Surrogate-model predictions

Compound & Space group & Case & Method & Result \\
\hline
4H-SiC & P63mc & Ti at a Si site beside C at a Si site & ML-estimated HSE06 & Fermi-level-dependent binding energy at the valence band's top 0.07 eV \\
hexagonal La2O3 & P-3m1 & substitutional S on the O sublattice beside a C_La substitution & surrogate HSE06 & binding energy (positive if they attract) (C_La(-4) + S_O(0) → C_La–S_O(-4)) 1.76 eV \\
β-Ga2O3 & - & Cl_O-Na_Ga complex & ML-estimated HSE06 & binding energy (positive if they attract) (between neutral defects) 4.06 eV \\
orthorhombic Si2N2O & - & P_O-S_O pair & ML-predicted HSE06 & binding energy (positive if they attract) (P_O(-1) + S_O(0) → P_O–S_O(-1)) 0.16 eV \\
wurtzite AlN & - & Fe_Al-Y_Al pair & ML-predicted HSE06 & binding energy (positive if they attract) (Fe_Al(-1) + Y_Al(0) → Fe_Al–Y_Al(-1)) 0.17 eV \\
α-SnO & P4/nmm & Zr_Sn substitutional defect with an empty O lattice site as its nearest neighbour & surrogate HSE06 & binding energy evaluated at the valence band's top -0.03 eV \\
2H-WS2 & - & complex of a single Be atom replacing W and F at an interstitial site at nearest-neighbour separation & ML-HSE06 & fixed-charge binding energy (q = -2) 0.03 eV \\
bixbyite In2O3 & - & Hf atom occupying an In site paired with a Mn atom at an interstitial site & ML-HSE06 & neutral-state association energy 0.04 eV \\
m-HfO2 & - & Mo_Hf-S_O complex & estimated HSE06 & charge-conserving binding energy for Mo_Hf(-1) + S_O(0) → Mo_Hf–S_O(-1) 0.85 eV \\
h-BN & P63/mmc & Na on B's site next to a vacancy of N & ML-predicted HSE06 & binding energy (positive if they attract) (between neutral defects) 6.66 eV \\
HfZrO4 & Pc & Na substituting for Hf paired with a Hf vacancy, an ordered alloy & ML-HSE06 & binding energy (positive if they attract) (Na_Hf(-1) + v_Hf(0) → Na_Hf–v_Hf(-1)) 1.45 eV \\
α-quartz SiO2 & - & Mg occupying one Si site adjacent to one Ga atom in place of a host O atom & estimated HSE06 & charge-conserving binding energy for Ga_O(+1) + Mg_Si(-1) → Ga_O–Mg_Si(0) 5.28 eV \\
alpha-Al2O3 & - & Ta_Al substitution beside an Ag_Al substitution & estimated HSE06 & binding energy of the 0 complex 2.11 eV \\
hafnon (HfSiO4) & - & Hf interstitial as a nearest neighbour of Zn on the Si sublattice & ML-predicted HSE06 & binding energy at E_F = the conduction band's bottom -1 eV \\
α-quartz GeO2 & - & Ba_Ge-K_i complex & ML-HSE06 & fixed-charge binding energy for Ba_Ge(-1) + K_i(+1) → Ba_Ge–K_i(0) 1.68 eV \\
2H-MoS2 & P63/mmc & Sr on Mo's site next to interstitial H & ML-estimated HSE06 & binding energy (attraction positive) for Sr_Mo(-1) + H_i(+1) → Sr_Mo–H_i(0) 1.12 eV \\
zinc-blende CdTe & - & Cr_i-Cu_i pair & estimated HSE06 & neutral-state association energy 0.3 eV \\
zinc-blende AlAs & - & F substituting for As with one Br atom in place of a host As atom as its nearest neighbour & ML-HSE06 & binding energy (positive if they attract) (between neutral defects) 1.29 eV \\
cubic diamond (carbon) & - & interstitial chlorine neighboring interstitial vanadium & surrogate HSE06 & pairing energy for E_F at the CBM (> 0 is attractive) 2.34 eV \\
zinc-blende GaAs & - & As on Ga's site next to Li on Ga's site & surrogate HSE06 & pair binding energy at total charge 0 1.25 eV \\
cuprite Cu2O & - & Na occupying one Cu site directly beside Zr occupying one Cu site & ML-predicted HSE06 & energy released by the reaction Na_Cu(0) + Zr_Cu(+1) → Na_Cu–Zr_Cu(+1) 0.24 eV \\
wurtzite ZnO & - & Ta_Zn-N_i pair & ML-estimated HSE06 & binding energy for E_F pinned at the valence band's top -1.11 eV \\
anatase (TiO2) & - & substitutional Ca on the Ti site directly beside Be occupying one Ti site & ML-HSE06 & energy gain upon Be_Ti(-2) + Ca_Ti(0) → Be_Ti–Ca_Ti(-2) 1.1 eV \\
zinc-blende InP & F-43m & substitutional B on the In site paired with the Li interstitial at nearest-neighbour distance & surrogate HSE06 & neutral-state association energy 0.02 eV \\